Q: What does ML-r²SCAN+U and HSE06 give for monoclinic C4H10CoKN2O7 [P2/c, #13]?
A: The highest polar longitudinal frequency is 3641 cm-1.

Task: estimate the ML-r2SCAN meta-GGA result for triclinic InAg3SnP2Rh3S10 [P1, #1].
Answer: highest polar longitudinal frequency 517 cm-1